Wherever a method is named below, the value is a machine-learned estimate of what it would give, not a calculation or measurement. Some random noise has been added.

Here the overall binding energy for a cluster of three C substituted next to a vacancy in Si (Fd-3m) (remark: all defects neutral) is given by ML-HSE06 as about 1.17 eV.
For the segregation energy (negative when the best interface site is more stable than a site inside the semiconductor) for one Se atom in place of a host Si atom at the interface that Si(111) forms with ScNi2Ga (remark: an idealized interface), the ML-r2SCAN value is about -2.5 eV.
The ML-HSE06 prediction for the binding energy of a defect pair in SiGe with one Ta atom in place of a host Si atom next to Re substituting for Si (remark: all defects neutral) is 1.4 eV.
At the ML-r2SCAN level, the segregation energy per dopant atom for one Be atom in place of a host Si atom located at the Si3Ge(001)/amorphous Y2Zr2O7 boundary (remark: an idealized interface; a learned potential made the glass) is -1.2 eV.
Our ML-r2SCAN+rVV10 estimate of the relaxed work of separation (impurity left on the energetically preferred surface) for the Au(001)/MgGa2O4(001) (spinel structure) boundary decorated with 2.9e14 Cl atoms per square centimetre (remark: this method failed a lab check: a work of adhesion's change between two substrates) is 0.48 J/m².
The entry for a pair of adjacent defects in diamond comprising the Pt-on-C substitution and interstitial Mn records the ML-HSE06 neutral binding energy (referenced to the two isolated neutral defects, positive if pairing is favoured) as 3.90 eV.
With ML-HSE06, the incremental binding energy (separate cluster and interstitial minus the combined complex, all neutral) for the complex formed when one vanadium atom in an interstitial position joins a vacancy with three Zn on neighbouring lattice sites in silicon is 1.88 eV.
Result for the nearest-neighbour configuration of Fe occupying one Si site and an interstitial Li atom in SiGe, ordered as zinc blende (the real alloy is random), ML-HSE06 level, binding energy (neutral pair relative to its separate neutral parts, positive if bound): about 1.4 eV.
For a system consisting of Ag(111) on rutile-type IrO2(110) with 2.9 atoms/nm² of O where the two meet (remark: this method has passed no lab check, and failed one on pairs that react), the ML-r2SCAN+rVV10 relaxed work of separation (impurity left on the energetically preferred surface) is about 2.1 J/m².
In this work, the segregation energy (energy change on moving the dopant from inside the semiconductor to its most stable interface site) for the B_i defect located at the SiGe(001)/CaGe boundary (remark: an idealized interface) at the ML-r2SCAN level is -3.18 eV.
Note on Ge (Fd-3m) containing the Ta_i defect attached to a cluster of one P substituted next to a vacancy (remark: all defects neutral): interstitial trapping energy with ML-HSE06 is about 3.6 eV.
